rhombohedral NaV<sub>2</sub>(PO<sub>4</sub>)<sub>3</sub> (space group R-3c) by ML-r2SCAN+U shifted to the HSE06 gap → ordinary refractive index at 589 nm 1.98
trigonal NiSe<sub>2</sub>O<sub>6</sub>F<sub>2</sub> (space group P-3) by ML-r2SCAN+U+rVV10 shifted to the HSE06 gap → ordinary refractive index at 589 nm 1.75
YBiV2O8 (space group I-4m2) by ML-r2SCAN shifted to the HSE06 gap → ordinary refractive index at 589 nm 2.14
Cs3As2F9 (space group P-3m1) by ML-r2SCAN shifted to the HSE06 gap → ordinary refractive index at 589 nm 1.65
rhombohedral GdPaO<sub>4</sub> (space group R-3m) by ML-r2SCAN shifted to the HSE06 gap → ordinary refractive index at 589 nm 2.20
trigonal NaPbBiI<sub>6</sub> (space group P-31c) by ML-r2SCAN+rVV10 shifted to the HSE06 gap → ordinary refractive index at 589 nm 2.67
hexagonal NdTeF (space group P-6m2) by ML-r2SCAN+rVV10 shifted to the HSE06 gap → ordinary refractive index at 589 nm 3.04
tetragonal NaAgH<sub>2</sub>Cl<sub>4</sub> (space group I4/mcm) by ML-r2SCAN+rVV10 shifted to the HSE06 gap → ordinary refractive index at 589 nm 1.76
KTlPtBr6 (space group P312) by ML-r2SCAN shifted to the HSE06 gap → ordinary refractive index at 589 nm 2.36
rhombohedral Ca<sub>4</sub>PoSe<sub>3</sub> (space group R-3m) by ML-r2SCAN shifted to the HSE06 gap → ordinary refractive index at 589 nm 2.51
trigonal Ca<sub>3</sub>Ge<sub>6</sub>O<sub>12</sub>N<sub>2</sub> (space group P-3) by ML-r2SCAN shifted to the HSE06 gap → ordinary refractive index at 589 nm 1.83
rhombohedral Ca<sub>2</sub>BiSbSe<sub>6</sub> (space group R-3) by ML-r2SCAN shifted to the HSE06 gap+SOC → ordinary refractive index at 589 nm 3.57
RaAl(LuO3)F2 (space group P-62c) by ML-r2SCAN shifted to the HSE06 gap → ordinary refractive index at 589 nm 1.75
hexagonal ordered Na<sub>0.5</sub>K<sub>0.5</sub>ScS<sub>2</sub> (space group P-6m2) by ML-r2SCAN shifted to the HSE06 gap → ordinary refractive index at 589 nm 2.48
rhombohedral Cs<sub>2</sub>Pb(SO<sub>3</sub>)<sub>2</sub> (space group R-3m) by ML-r2SCAN shifted to the HSE06 gap → ordinary refractive index at 589 nm 1.83
Sc2NdVO6 (space group R3) by ML-r2SCAN+U shifted to the HSE06 gap → ordinary refractive index at 589 nm 2.09
rhombohedral Bi<sub>2</sub>ZnFeO<sub>6</sub> (space group R3) by ML-r2SCAN+U shifted to the HSE06 gap → ordinary refractive index at 589 nm 2.49
trigonal K<sub>3</sub>As<sub>2</sub>Br<sub>6</sub>F<sub>3</sub> (space group P-3m1) by ML-r2SCAN+rVV10 shifted to the HSE06 gap → ordinary refractive index at 589 nm 2.23
tetragonal Gd<sub>2</sub>CoZnP<sub>2</sub>O<sub>2</sub> (space group P-4m2) by ML-r2SCAN shifted to the HSE06 gap → ordinary refractive index at 589 nm 3.62
tetragonal NaBiCu<sub>2</sub>F<sub>8</sub> (space group I422) by ML-r2SCAN shifted to the HSE06 gap → ordinary refractive index at 589 nm 1.61
tetragonal KAlHgF6 (space group P42nm, No. 102) by ML-r2SCAN shifted to the HSE06 gap → ordinary refractive index at 589 nm 1.48
tetragonal AgNi<sub>2</sub>BS<sub>4</sub> (space group I-42m) by ML-r2SCAN shifted to the HSE06 gap → ordinary refractive index at 589 nm 3.87
rhombohedral K<sub>2</sub>SrBe<sub>2</sub>F<sub>8</sub> (space group R-3m) by ML-r2SCAN shifted to the HSE06 gap → ordinary refractive index at 589 nm 1.42
trigonal NaCaAlH<sub>6</sub> (space group P-31c) by ML-r2SCAN shifted to the HSE06 gap → ordinary refractive index at 589 nm 1.88
rhombohedral Al<sub>2</sub>MgCoO<sub>6</sub> (space group R3) by ML-r2SCAN+U shifted to the HSE06 gap → ordinary refractive index at 589 nm 2.42
tetragonal Fr<sub>4</sub>LaGe<sub>2</sub>F<sub>15</sub> (space group I4/m) by ML-r2SCAN shifted to the HSE06 gap → ordinary refractive index at 589 nm 1.51
hexagonal MnHf<sub>3</sub>O<sub>8</sub> (space group P6<sub>3</sub>mc) by ML-r2SCAN+U shifted to the HSE06 gap → ordinary refractive index at 589 nm 2.26
trigonal Mg<sub>2</sub>CuTe<sub>6</sub>Cl<sub>2</sub>O<sub>18</sub>F<sub>4</sub> (space group P-3) by ML-r2SCAN+rVV10 shifted to the HSE06 gap → ordinary refractive index at 589 nm 1.89
La3CoAlS7 (space group P63) by ML-r2SCAN shifted to the HSE06 gap → ordinary refractive index at 589 nm 2.54
tetragonal titanium tetrafluoride (space group I4/mmm) by ML-r2SCAN+rVV10 shifted to the HSE06 gap → ordinary refractive index at 589 nm 1.71
rhombohedral LaBiSe<sub>3</sub> (space group R3m) by ML-r2SCAN shifted to the HSE06 gap+SOC → ordinary refractive index at 589 nm 3.94
Be2In2O5 (space group P63/mmc) by ML-r2SCAN shifted to the HSE06 gap → ordinary refractive index at 589 nm 1.92